Estimates, from a fitted model

Columns: ML-estimated lattice thermal conductivity [W/(m K)]; ML-estimated coefficient of linear thermal expansion [10⁻⁶/K]
Ta3Sb2Se5 is 4.18, 9.6
Sn2AlK2 is 0.81, 29.2
Eu2SrSi2 is 2.22, 15.6
GeB2Ir3 is 6.7, 7.6
ScSnRu is 5.7, 10.8
FeAgP is 3.74, 14.8
cubic Yb0.94Fe4Sb10.863O1.207 (No. 204) is 1.28, 13.8
NbAsSe is 7.0, 9.7
Ta4Ge6Rh7 is 3.27, 10.1
V0.99Cr0.01Fe0.95Sb is 11.0, 10.5
SbSnZr is 4.49, 12.0
Cs0.4Ag0.6InS2 is 0.86, 14.0
Mg2GdAs2 is 5.7, 11.9
DyRh0.1Ir0.9Ge is 3.60, 10.4
GaBe2NaTe4 is 2.96, 15.3
Zn3InSr3As5 is 1.48, 14.9